Estimates for ideal, clean interfaces

hexagonal TaSi2(0001) on cubic GaSb(111)A was studied in surrogate r²SCAN+rVV10 (remark: this method failed a lab check: work of separation), where its ideal work of separation (W_sep) equals 1.6 J/m².

Within surrogate r²SCAN+rVV10, Fm-3m Pd(110) on Pnnm Pd2B(101) is found to have an ideal work of separation (W_sep) of 4 J/m².

Pm-3m ScAl3(111) on Fm-3m AcH2(111) was studied in surrogate r²SCAN+rVV10, where its ideal work of separation (W_sep) equals 1.4 J/m².

Within surrogate r²SCAN+rVV10, cubic TiPtGe(100) on defect chalcopyrite ZnIn2Se4(100) is found to have an ideal work of separation (W_sep) of 1.6 J/m².

hexagonal AuSn(10-10) on orthorhombic NiGe(011) was studied in surrogate r²SCAN+rVV10, where its ideal work of separation (W_sep) equals 1.9 J/m².

Pd(001) on Ta-ended TaN(10−12) (tungsten carbide structure) was studied in surrogate r²SCAN+rVV10 (remark: this method has passed no lab check, and failed one on pairs that react), where its separation work equals 5 J/m².

tetragonal BaMoO4(101) on cubic PbF2(111) was studied in surrogate r²SCAN+rVV10, where its ideal work of separation (W_sep) equals 0.5 J/m².

Within surrogate r²SCAN+rVV10, cubic TiCoSb(100) on tetragonal BiOBr(001) is found to have an ideal work of separation (W_sep) of 0.9 J/m².

Cmc21 WP2(021) on P41212 TeO2(100) was studied in surrogate r²SCAN+rVV10 (remark: this method failed a lab check: work of separation), where its ideal work of separation (W_sep) equals 0.9 J/m².

tetragonal Zr5Te4(100) on hexagonal Ru(10-11) was studied in surrogate r²SCAN+rVV10, where its ideal work of separation (W_sep) equals 2.7 J/m².

cubic GaP(110) on cubic Cu3NbS4(110) was studied in surrogate r²SCAN+rVV10, where its ideal work of separation (W_sep) equals 0.9 J/m².

Within surrogate r²SCAN+rVV10, P-62m Pd2Si(0001) on Fm-3m Rh2P(111) is found to have an ideal work of separation (W_sep) of 3.3 J/m².

Within surrogate r²SCAN+rVV10, cubic NiMnSb(110) on orthorhombic LaYO3(100) (remark: this method failed a lab check: work of separation) is found to have an ideal work of separation (W_sep) of 2 J/m².

Within surrogate r²SCAN+rVV10, cubic ZrN(100) on orthorhombic Sr2Ge(010) (remark: this method failed a lab check: work of separation) is found to have an ideal work of separation (W_sep) of 1.1 J/m².

B1 CdO(100) on rhombohedral AgScO2(01-12) was studied in surrogate r²SCAN+rVV10, where its ideal work of separation (W_sep) equals 1.5 J/m².

FeB-type TiB(001) on cubic LaSn3(100) was studied in surrogate r²SCAN+rVV10, where its ideal work of separation (W_sep) equals 2.7 J/m².